{"compound": "Y2Zn15Al2", "space_group": "R-3m", "method": "ML-r2SCAN meta-GGA", "formation energy per atom [eV per atom]": -0.27}
{"compound": "Al6VGaCu3IrW", "space_group": "Pmm2, #25", "method": "ML-r2SCAN meta-GGA", "formation energy per atom [eV per atom]": -0.35}
{"compound": "TiPt2Al2", "space_group": "Pmmn", "method": "ML-r2SCAN meta-GGA", "formation energy per atom [eV per atom]": -0.99}
{"compound": "LuBa4Ga", "space_group": "Cmmm, #65", "method": "ML-r2SCAN meta-GGA", "formation energy per atom [eV per atom]": -0.09}
{"compound": "Sr8Hg7ZnS16", "space_group": "P-1, #2", "method": "ML-HSEsol", "formation energy per atom [eV per atom]": -1.30}
{"compound": "RbNa(OH)2", "space_group": "I4/mcm", "method": "ML-r2SCAN meta-GGA", "formation energy per atom [eV per atom]": -1.41}
{"compound": "SrCd3Rh4O12", "space_group": "Im-3, #204", "method": "ML-r2SCAN meta-GGA", "formation energy per atom [eV per atom]": -1.24}
{"compound": "Co2MnN3", "space_group": "I-4m2, #119", "method": "ML-DFT (PBEsol)", "formation energy per atom [eV per atom]": -0.22}
{"compound": "Sc15VReRu8Au7", "space_group": "R3m, #160", "method": "ML-DFT (PBEsol)", "formation energy per atom [eV per atom]": -0.57}
{"compound": "MnMoO4", "space_group": "P2/c, #13", "method": "ML-r2SCAN meta-GGA", "formation energy per atom [eV per atom]": -2.13}
{"compound": "Sr21Ca8Sc3Cu2Pd14", "space_group": "Pm", "method": "ML-r2SCAN meta-GGA", "formation energy per atom [eV per atom]": -0.41}
{"compound": "PbGe6O14", "space_group": "C2/m, #12", "method": "ML-r²SCAN+rVV10", "formation energy per atom [eV per atom]": -1.76}
{"compound": "TlMnCr(BiO4)2", "space_group": "P3", "method": "ML-r²SCAN+U", "formation energy per atom [eV per atom]": -1.54}
{"compound": "Mg3AlCo2Pd3Pt3", "space_group": "P-62m, #189", "method": "ML-r2SCAN meta-GGA", "formation energy per atom [eV per atom]": -0.54}
{"compound": "TiCr4Ge5Rh5", "space_group": "P21, #4", "method": "ML-r²SCAN+rVV10", "formation energy per atom [eV per atom]": -0.43}
{"compound": "Sc2Cu2Sn3Te2O17", "space_group": "P1, #1", "method": "ML-r2SCAN meta-GGA", "formation energy per atom [eV per atom]": -1.81}
{"compound": "Sn4Co3Si", "space_group": "Pmm2, #25", "method": "ML-r2SCAN meta-GGA", "formation energy per atom [eV per atom]": 0.08}
{"compound": "Cs2Sr6Zn11Bi6P6", "space_group": "P-1, #2", "method": "ML-r²SCAN+rVV10", "formation energy per atom [eV per atom]": -0.66}
{"compound": "W3Mn2N", "space_group": "P4132", "method": "ML-r2SCAN meta-GGA", "formation energy per atom [eV per atom]": -0.10}
{"compound": "Ca7CdTi16O40", "space_group": "Fmm2", "method": "ML-r2SCAN meta-GGA", "formation energy per atom [eV per atom]": -3.33}
{"compound": "K4ZnCr3F12", "space_group": "R-3, #148", "method": "ML-r²SCAN+rVV10", "formation energy per atom [eV per atom]": -2.93}
{"compound": "Zn5InGa4", "space_group": "F-43m, #216", "method": "ML-r2SCAN meta-GGA", "formation energy per atom [eV per atom]": 0.12}
{"compound": "ScPS3", "space_group": "P21/m, #11", "method": "ML-r²SCAN+D4", "formation energy per atom [eV per atom]": -1.18}
{"compound": "CsLiSc2Te4", "space_group": "Cmcm, #63", "method": "ML-r²SCAN+rVV10", "formation energy per atom [eV per atom]": -1.41}
{"compound": "LaNiRh2", "space_group": "P21212, #18", "method": "ML-r2SCAN meta-GGA", "formation energy per atom [eV per atom]": -0.47}
{"compound": "YTeCl", "space_group": "P63mc, #186", "method": "ML-r²SCAN+rVV10", "formation energy per atom [eV per atom]": -2.11}
{"compound": "NaCu6NiH12", "space_group": "P-4m2, #115", "method": "ML-r²SCAN+U", "formation energy per atom [eV per atom]": 0.01}
{"compound": "Ag2CdBr4", "space_group": "I-42m, #121", "method": "ML-r²SCAN+rVV10", "formation energy per atom [eV per atom]": -0.62}
{"compound": "BaCaNiMoO6", "space_group": "P4/nmm", "method": "ML-r²SCAN+U", "formation energy per atom [eV per atom]": -2.45}
{"compound": "RaZnAlPTe2", "space_group": "P2221", "method": "ML-r²SCAN+D4", "formation energy per atom [eV per atom]": -0.98}
{"compound": "Na2RbOsO4", "space_group": "C2, #5", "method": "ML-r2SCAN meta-GGA", "formation energy per atom [eV per atom]": -1.52}
{"compound": "Ni2GaAlS5", "space_group": "Pmma, #51", "method": "ML-r²SCAN+rVV10", "formation energy per atom [eV per atom]": -0.79}